Machine-learning estimates, not calculations

ML-predicted HSE predicts that palladium hopping between interstitial positions in scandium oxide Sc2O3 [Ia-3, #206] (bixbyite, q = +1) has a migration barrier of 1.29 eV.

ML-estimated r²SCAN predicts that indium hopping between interstitial positions in hafnium oxide HfO2 [P2_1/c, #14] (monoclinic, q = +1) has a migration barrier of 2.17 eV.

surrogate HSE gives Fe migration by the vacancy mechanism in SiC [F-43m] (3C, on Si's site, paired with a vacancy of Si, charge +2) a migration barrier of 5.72 eV.

estimated r²SCAN predicts that Zr migration by the vacancy mechanism in TiC [Fm-3m] (rock-salt, on C's site, paired with a vacancy of C) has a migration barrier of 4.84 eV.

ML-predicted HSE predicts that molybdenum hopping between interstitial positions in zinc oxide ZnO [P6_3mc, #186] (wurtzite, q = +2) has a migration barrier of 1.06 eV.

ML-r²SCAN gives germanium hopping between interstitial positions in zinc sulfide ZnS [F-43m, #216] (zinc-blende, q = 0) a migration barrier of 0.78 eV.

ML-r²SCAN predicts that vacancy-assisted diffusion of substitutional carbon on tellurium sites in zinc telluride ZnTe [F-43m, #216] (zinc-blende, q = -2) has a migration barrier of 2.12 eV.

ML-estimated HSE predicts that bismuth hopping between interstitial positions in SiO2 [P3_221, #154] (α-quartz, q = +1) has a migration barrier of 0.45 eV.

ML-estimated r²SCAN gives chromium hopping between interstitial positions in zirconium oxide ZrO2 [P2_1/c, #14] (monoclinic, q = +2) a migration barrier of 2.57 eV.

ML-HSE gives Ta migration by the interstitial mechanism in La2O3 [P-3m1] (hexagonal, charge +5) a migration barrier of 2.21 eV.

ML-HSE predicts that arsenic hopping between interstitial positions in Si [Fd-3m, #227] (diamond-cubic, q = 0) has a migration barrier of 0.33 eV.

ML-estimated r²SCAN predicts that gallium hopping between interstitial positions in aluminum oxide Al2O3 [R-3c, #167] (corundum, q = -1) has a migration barrier of 1.58 eV.

surrogate r²SCAN gives molybdenum hopping between interstitial positions in GeO2 [P3_121, #152] (α-quartz, q = +2) a migration barrier of 1.34 eV.

surrogate r²SCAN gives sulfur hopping between interstitial positions in ZrSiO4 [I4_1/amd, #141] (zircon-type, q = +2) a migration barrier of 1.33 eV.

surrogate r²SCAN predicts that manganese hopping between interstitial positions in HfSiO4 [I4_1/amd, #141] (zircon-type, q = +3) has a migration barrier of 0.73 eV.

surrogate r²SCAN gives vacancy-assisted diffusion of substitutional carbon on titanium sites in titanium silicide TiSi2 [Fddd, #70] (C54) a migration barrier of 3.48 eV.

ML-predicted r²SCAN gives Cr migration by the interstitial mechanism in SnO2 [P42/mnm] (rutile, charge +1) a migration barrier of 0.43 eV.

surrogate HSE predicts that vacancy-assisted diffusion of substitutional lithium on gallium sites in gallium antimonide GaSb [F-43m, #216] (zinc-blende, q = +1) has a migration barrier of 1.33 eV.

estimated r²SCAN predicts that vacancy-assisted diffusion of substitutional strontium on yttrium sites in yttrium oxide Y2O3 [Ia-3, #206] (bixbyite, q = -4) has a migration barrier of 2.76 eV.

ML-r²SCAN gives antimony hopping between interstitial positions in tin oxide SnO [P4/nmm, #129] (tetragonal, q = +5) a migration barrier of 1.6 eV.

estimated r²SCAN predicts that Br migration by the interstitial mechanism in YF3 [Pnma] (orthorhombic, charge -1) has a migration barrier of 0.79 eV.

ML-estimated HSE gives vacancy-assisted diffusion of substitutional strontium on gallium sites in gallium nitride GaN [P6_3mc, #186] (wurtzite, q = -4) a migration barrier of 2.64 eV.

ML-estimated r²SCAN predicts that Ca migration by the vacancy mechanism in NiSi2 [Fm-3m] (fluorite-type, on Ni's site, paired with a vacancy of Ni) has a migration barrier of 3.23 eV.

ML-estimated r²SCAN gives In migration by the interstitial mechanism in SrTiO3 [I4/mcm] (tetragonal, charge +1) a migration barrier of 1.02 eV.

ML-estimated r²SCAN predicts that vacancy-assisted diffusion of substitutional boron on magnesium sites in magnesium oxide MgO [Fm-3m, #225] (rock-salt, q = -1) has a migration barrier of 2.24 eV.

ML-predicted r²SCAN gives vacancy-assisted diffusion of substitutional oxygen on arsenic sites in gallium arsenide GaAs [F-43m, #216] (zinc-blende, q = 0) a migration barrier of 2.64 eV.

ML-r²SCAN predicts that fluorine hopping between interstitial positions in Ag [Fm-3m, #225] (fcc) has a migration barrier of 0.3 eV.

estimated r²SCAN gives vacancy-assisted diffusion of substitutional arsenic on titanium sites in Ti [P6_3/mmc, #194] (hcp) a migration barrier of 0.92 eV.

estimated HSE predicts that vacancy-assisted diffusion of substitutional potassium on gallium sites in gallium oxide Ga2O3 [C2/m, #12] (β-phase, q = -5) has a migration barrier of 2.24 eV.

ML-estimated HSE predicts that cobalt hopping between interstitial positions in Si2N2O [Cmc2_1, #36] (orthorhombic, q = -1) has a migration barrier of 0.51 eV.

estimated r²SCAN predicts that Ca migration by the vacancy mechanism in BAs [F-43m] (zinc-blende, on B's site, paired with a vacancy of B, charge -4) has a migration barrier of 3.84 eV.

ML-estimated HSE predicts that iron hopping between interstitial positions in indium oxide In2O3 [Ia-3, #206] (bixbyite, q = +1) has a migration barrier of 0.59 eV.